Estimated by a model fitted to DFT

## TbZn (100) (Pm3̄m) on LaSF (001) (P4/nmm)
surrogate r2SCAN+rVV10 results
remark: this method failed a lab check: work of separation
work of separation: 1.7 J m⁻²

## I-42m V3S(101) on R-3m Bi(0001)
surrogate r2SCAN+rVV10 results
work of separation: 1.6 J m⁻²

## Ca (111) deposited on C-terminated Ti₃AlC (001)
surrogate r2SCAN+rVV10 results
remark: this method has passed no lab check, and failed one on pairs that react
work of separation: 1.6 J m⁻²

## Cu (001) deposited on TaC (110)
surrogate r2SCAN+rVV10 results
remark: this method has passed no lab check, and failed one on pairs that react
work of separation: 3.7 J m⁻²

## Nb₃Si (110) (P4₂/n) on Ta₅Si₃ (110) (I4/mcm)
surrogate r2SCAN+rVV10 results
work of separation: 4.9 J m⁻²

## Pd₅B₂ (100) (C2/c) on LuRh₂ (110) (Fd3̄m)
surrogate r2SCAN+rVV10 results
work of separation: 3.8 J m⁻²

## TaSi₂ (101̄0) (P6₄22) on Co₂FeSi (110) (Fm3̄m)
surrogate r2SCAN+rVV10 results
work of separation: 4.2 J m⁻²

## VNi₃ (112) (I4/mmm) on SrAg₅ (0001) (P6/mmm)
surrogate r2SCAN+rVV10 results
work of separation: 2.9 J m⁻²